Crystal  Functional  Remark  Cation coordination number (mean)
amorphous Zr94Bi6 oxide  ML-r2SCAN+rVV10  a learned potential made the glass  6.53
amorphous Ga45Ge22Y18Zr15 oxynitride with 58% N  ML-r2SCAN+rVV10  a learned potential made the glass  4.82
La₂O₃-ZnO glass (43.8 mol% ZnO, balance La₂O₃)  ML-r2SCAN+rVV10  a learned potential made the glass  5.75
Al₂O₃-doped ZrO₂ glass (22 mol% Al₂O₃)  ML-r2SCAN+rVV10  a learned potential made the glass  5.87
In₀.₅₃Zr₀.₂₈Hf₀.₁₄Y₀.₀₅O₀.₆₈N₀.₆₈ glass  ML-r2SCAN+rVV10  a learned potential made the glass  5.37
Al₂O₃-TiO₂ glass (33.3 mol% TiO₂, balance Al₂O₃)  ML-r2SCAN+rVV10  a learned potential made the glass  4.84
amorphous Zn59N24In13Ge4 oxide  ML-r2SCAN+rVV10  a learned potential made the glass  4.43
GeO₂/ZnO-doped Al₂O₃ glass (14.2 mol% GeO₂ and 8.8 mol% ZnO)  ML-r2SCAN+rVV10  a learned potential made the glass  4.62
ZrO₂-TiO₂-Ta₂O₅ glass (34 mol% TiO₂ and 6.4 mol% Ta₂O₅, balance ZrO₂)  ML-r2SCAN+rVV10  a learned potential made the glass  6.23
La₂O₃-SrO-ZrO₂ glass (35.1 mol% La₂O₃ and 24.3 mol% ZrO₂, balance SrO)  ML-r2SCAN+rVV10  a learned potential made the glass  6.12
amorphous In60Zn20Sn20 oxide  ML-r2SCAN+rVV10  a learned potential made the glass  5.43
amorphous Hf35Al28Ti19Zr18 oxide  ML-r2SCAN+rVV10  a learned potential made the glass  5.83
amorphous Al72Si16Zr12 oxynitride with 50% N  ML-r2SCAN+rVV10  a learned potential made the glass  4.42
Al₀.₈₂B₀.₁₃Y₀.₀₅O₁.₅ glass  ML-r2SCAN+rVV10  a learned potential made the glass  4.52
MgO-doped ZrO₂ glass (16 mol% MgO)  ML-r2SCAN+rVV10  a learned potential made the glass  6.28
amorphous In57As19P15Sn9 oxide  ML-r2SCAN+rVV10  a learned potential made the glass  5.24
SrO-Nb₂O₅-ZrO₂ glass (25.9 mol% ZrO₂ and 17.6 mol% Nb₂O₅, balance SrO)  ML-r2SCAN+rVV10  a learned potential made the glass  6.25
ZnO-SnO₂-Ga₂O₃-In₂O₃ glass (43.3 mol% SnO₂, 8.3 mol% Ga₂O₃ and 2.8 mol% In₂O₃, balance ZnO)  ML-r2SCAN+rVV10  a learned potential made the glass  5.07
MgO-doped TiO₂ glass (18 mol% MgO)  ML-r2SCAN+rVV10  a learned potential made the glass  5.59
In₂O₃-Lu₂O₃ glass (25 mol% Lu₂O₃, balance In₂O₃)  ML-r2SCAN+rVV10  a learned potential made the glass  5.65
amorphous Si61Y39 oxynitride with 42% N  ML-r2SCAN+rVV10  a learned potential made the glass  4.94
SrO-K₂O-SiO₂ glass (16.6 mol% SiO₂ and 10.5 mol% K₂O, balance SrO)  ML-r2SCAN+rVV10  a learned potential made the glass  5.52
TiO₂-Al₂O₃-ZrO₂ glass (24.7 mol% ZrO₂ and 23.5 mol% Al₂O₃, balance TiO₂)  ML-r2SCAN+rVV10  a learned potential made the glass  5.48
amorphous Al76P24 oxide  ML-r2SCAN+rVV10  a learned potential made the glass  4.41